rhombohedral CaPb2P2 in R-3m was studied in ML-r2SCAN+rVV10, where its hole mass equals 0.237 m_e. Within ML-DFT (r2SCAN), monoclinic BiZnO2Cl in P2_1/m is found to have a hole mass of 1.88 m_e. tetragonal MgCoAlO4 in P4_122 was studied in ML-r2SCAN+U, where its hole mass equals 6.3 m_e. orthorhombic Na2Ga2Co5O13 in Cmc2_1 was studied in ML-r2SCAN+U, where its hole mass equals 7.6 m_e. Within ML-DFT (r2SCAN), tetragonal SrCa2Al4O12 in I4/m is found to have a hole mass of 3.5 m_e. Within ML-r2SCAN+rVV10, CsBO2 in R-3c is found to have a hole mass of 7.0 m_e. C9H12N8 in P-1 was studied in ML-r2SCAN+rVV10, where its hole mass equals 9.1 m_e. Tl2PdCl5F in P21/c was studied in ML-r2SCAN+rVV10, where its hole mass equals 1.68 m_e. Within ML-r2SCAN+rVV10, monoclinic C10H6N2O4S2 in P2_1/c is found to have a hole mass of 5.1 m_e. Gd2Tm3AlSi2O13 in P4mm was studied in ML-DFT (r2SCAN), where its hole mass equals 3.6 m_e. Within ML-r2SCAN+rVV10, PdRuBr6 in P1 is found to have a hole mass of 3.6 m_e. tetragonal Zn2Ge3TeSeS6 in P-4m2 was studied in ML-r2SCAN+rVV10, without spin-orbit coupling, averaged at 300 K, over all directions, where its mean hole mass equals 0.87 mₑ. orthorhombic manganese(IV) fluoride in P2_12_12_1 was studied in ML-DFT (r2SCAN), where its hole mass equals 25.9 m_e. Within ML-r2SCAN+U, monoclinic Sr2Co(BO3)2 in C2/m is found to have a hole mass of 7.2 m_e. hexagonal Te6Ir4Ru6Se9O45 in P6_3/m was studied in ML-DFT (r2SCAN), where its hole mass equals 8.5 m_e. trigonal Be4Zn4Te6SeS in P-31c was studied in ML-r2SCAN+rVV10, where its hole mass equals 0.51 m_e. Within ML-DFT (r2SCAN), rhombohedral Sr3Ga2O6 in R3 is found to have a hole mass of 8.5 m_e. LaYMgO4 in Pnma was studied in ML-DFT (r2SCAN), where its hole mass equals 2.46 m_e. Within ML-DFT (r2SCAN), tetragonal Li2CuPS4 in I-4 is found to have a hole mass of 1.84 m_e. orthorhombic CsP4N7 in Pnma was studied in ML-DFT (r2SCAN), where its hole mass equals 2.19 m_e. Within ML-HSE06 with spin-orbit coupling where it matters, averaged at 300 K, over all directions, orthorhombic CdSiN2 in Pna2_1 (carriers: holes) is found to have a mean hole mass in HSE06 of 1.33 mₑ. Within ML-DFT (r2SCAN), CsInSnF6 in Pm is found to have a hole mass of 3.4 m_e. monoclinic gallium chloride in C2/m was studied in ML-r2SCAN+rVV10, where its hole mass equals 4.2 m_e. Within ML-r2SCAN+rVV10, K3La2AcSe6 in C2/m is found to have a hole mass of 1.48 m_e. rhombohedral La3LuHf4O14 in R-3m was studied in ML-DFT (r2SCAN), where its hole mass equals 1.74 m_e. Within ML-r2SCAN+rVV10, trigonal calcium perrhenate in P-3 is found to have a hole mass of 8.6 m_e. tetragonal Rb3PdBr5 in P4/mbm was studied in ML-r2SCAN+rVV10, where its hole mass equals 8.5 m_e. Within ML-DFT (r2SCAN), CuInO(PO4) in P21 is found to have a hole mass of 10.0 m_e. triclinic Cu2C4N2H4SSe2 in P-1 was studied in ML-r2SCAN+rVV10, where its hole mass equals 2.73 m_e. Within ML-r2SCAN+rVV10, monoclinic Rb2Pb2Te3 in C2/c is found to have a hole mass of 0.87 m_e. Within ML-r2SCAN+rVV10, orthorhombic Sr3SiAs4 in Pnma is found to have a hole mass of 0.71 m_e. tetragonal Hf2Ni2InSb in I-42d was studied in ML-DFT (r2SCAN), where its hole mass equals 0.81 m_e.